Values estimated by a neural network (not simulated directly)

- BiInSe2 (space group P4/mmm): ML-r²SCAN+rVV10 E<sub>form</sub> -0.36 eV per atom
- Ti<sub>2</sub>GeN (space group Cmcm): ML-r2SCAN E<sub>form</sub> -1.24 eV per atom